orthorhombic CrCoS2Br2 [Pmmn, orthorhombic]; ML-r²SCAN+rVV10; E_f: -0.77 eV per atom
monoclinic KRuO2 [Cm, monoclinic], Ru–O antisite pair, charge: 0; ML-DFT-r2SCAN; close anti-site pair energy: 5.75 eV
orthorhombic LuV3O9 [C222_1, orthorhombic]; ML-DFT-r2SCAN; bulk modulus B_0: 42.2 GPa
TaPd3 on AlP(001); ML-r²SCAN with HSE06 band edges (remark: this method failed a lab check); electron barrier height: 0.76 eV
trigonal BBi [P-3m1, trigonal], (0001) facet; ML-RPBE; energy of nitrogen adsorption with the revised Perdew–Burke–Ernzerhof (RPBE) functional: 2.07 eV
amorphous Ga21As20Te37Se22 (at.%); ML-r²SCAN with HSE06's shift (remark: a learned potential made the glass; this method failed a lab check); estimated optical band gap E_g from the Tauc plot: 0.92 eV
trigonal Na2Cu(CO3)2 [P-3m1, trigonal]; ML-DFT-HSE06; high-frequency dielectric constant: 2.67
orthorhombic KTlSe2 [Pmmm, orthorhombic], (120) facet; ML-r²SCAN+rVV10; work function: 4.45 eV
tetragonal Ba2NiSbN [P4/mmm, tetragonal]; ML-DFT-HSE06; estimated band gap E_g: 0.00 eV
Al3Sc (111) deposited on C (001) (diamond type); ML-r²SCAN+rVV10 with HSE06 band edges; electron barrier height: 4.21 eV
Zn2MnWS6 [Pc], (102) surface; ML-r²SCAN+rVV10; surface energy: 0.52 J/m2
rhombohedral TlTaI3Br3 [R3, rhombohedral]; ML-G₀W₀@HSE06 with spin-orbit coupling; estimated band gap E_g: 2.33 eV
Pd (111) deposited on zircon-structured YPO4 (100); ML-r²SCAN+rVV10 with HSE06 band edges; electron barrier height: 4.30 eV
tetragonal In2S3, S_{In} center; ML-r²SCAN with HSE06 band edges (remark: further charges may be stable); transition level ε(+/0) measured from the VBM: 1.18 eV
amorphous Co35Fe15B35P15 (at.%); ML-DFT-r2SCAN (remark: a learned potential made the glass); energy of formation: -0.08 eV per atom
SiO2/Nb3Mg interface; ML-DFT-r2SCAN (remark: a learned potential made the glass; this method failed a lab check); WF_eff: 3.41 eV
triclinic Rb2B2O4(OH)4·6H2O [P-1, triclinic]; ML-r²SCAN+rVV10; hole effective mass m_p*: 22.9 m_e
rhombohedral CaCoTi2O6 [R3, rhombohedral], Co interstitial migration, ion charge: 2, path: the easiest; ML-HSE06 on a learned potential's paths; diffusion barrier: 1.43 eV
IrSiTe3 [R-3], interstitial Se; an ML model of the study of a defect (r²SCAN+rVV10, against HSE06's band edges) (remark: further charges may be stable); defect formation energy E_f (E_F at midgap, most favorable chemical potentials): 2.39 eV
amorphous Si61Mg39 oxynitride with 22% N; ML-r²SCAN with HSE06's shift (remark: a learned potential made the glass; this method failed a lab check); estimated optical band gap E_g from the Tauc plot: 5.42 eV
Al0.1875Ga0.8125P/GaAs0.3125P0.6875 heterojunction on InP(110); ML-HSE06 with spin–orbit coupling (remark: this method failed a lab check); CBO (GaAs0.3125P0.6875 − Al0.1875Ga0.8125P): -0.05 eV
monoclinic Cu2ZnSiTiSe3 [Cm, monoclinic], Va_{Cu} center; ML-DFT-HSE06 (remark: further charges may be stable); transition level ε(0/-) measured from the VBM: 0.08 eV
amorphous In6S94; ML-r²SCAN+rVV10 (remark: a learned potential made the glass); density: 2.28 g/cm3
Tl on amorphous HfO2 with 4.5 O/nm² between them; ML-DFT-r2SCAN (remark: a learned potential made the glass; this method failed a lab check); WF_eff: 4.92 eV
monoclinic CaNiSi2O6 [C2/c, monoclinic]; ML-r²SCAN+U (remark: without LO-TO splitting); highest optical phonon frequency at Γ: 1042 cm-1
amorphous (HfO2)0.718(Nb2O5)0.237(Bi2O3)0.045; ML-r²SCAN+rVV10 (remark: a learned potential made the glass); density: 7.37 g/cm3
monoclinic Sr2AlNbO6 [P2_1/c, monoclinic]; ML-r²SCAN+U; average electron effective mass: 1.35 m_e
BaTi0.5Ge0.5O3/Y0.5Bi0.5ScO3 on KTa0.5Sb0.5O3(001); an ML model of a dielectric-dependent hybrid with spin–orbit coupling (remark: this method failed a lab check); CBO (Y0.5Bi0.5ScO3 − BaTi0.5Ge0.5O3): 0.75 eV
GaAs0.875P0.125/In0.0625Ga0.9375As heterojunction on In0.375Al0.625As(001); ML-HSE06 with spin–orbit coupling (remark: this method failed a lab check); CBO (In0.0625Ga0.9375As − GaAs0.875P0.125): -0.13 eV
trigonal Y2O3 [P-3m1, trigonal], Zr_{Y} center; ML-DFT-HSE06 (remark: further charges may be stable); transition level ε(+/0) measured from the VBM: 5.03 eV
Al (100)/BaO (100) interface; ML-r²SCAN+rVV10 with HSE06 band edges (remark: this method failed a lab check); electron barrier height: 0.41 eV
monoclinic Nd5Cd10Sb12O15 [Cm, monoclinic], (010) facet; ML-RPBE; energy of hydrogen adsorption with the revised Perdew–Burke–Ernzerhof (RPBE) functional: -0.25 eV